Note: every value here is a machine-learned estimate of the named method's result; none was calculated or measured. Some random noise has been added.

The binding energy (drop in energy from two distant neutral defects to one neutral pair) that ML-estimated HSE06 assigns to cubic BN containing an interstitial Ti atom and a single Ni interstitial as nearest neighbours is 3.1 eV.
For reference, the ML-estimated HSE06 pair binding strength (energy by which the neutral pair lies below its separate neutral constituents) for SiC (P63mc) containing one F atom in place of a host C atom and the Se-on-C substitution as nearest neighbours is 1.6 eV.
Q: What is the ML-estimated HSE06 defect-pair binding energy for substitutional Nb on the B site directly beside the Re-on-B substitution in bulk hexagonal BN (remark: all defects neutral)? A: 1.5 eV.
Modelling the Te vacancy adjacent to substitutional N on the Mo site in monolayer MoTe2 with ML-estimated HSE06, one finds that the binding energy (drop in energy from two distant neutral defects to one neutral pair) is about 2.7 eV.
The ML-estimated HSE06 prediction for the pair binding energy (neutral charge states, negative if unbound) of a single W atom replacing In in the first coordination shell of Zr substituting for In in InGaZnO4 is -0.5 eV.
For a system consisting of the Si-on-S substitution in the first coordination shell of the Ag interstitial in zinc-blende ZnS, the ML-estimated HSE06 pair binding strength (energy by which the neutral pair lies below its separate neutral constituents) is 3.8 eV.
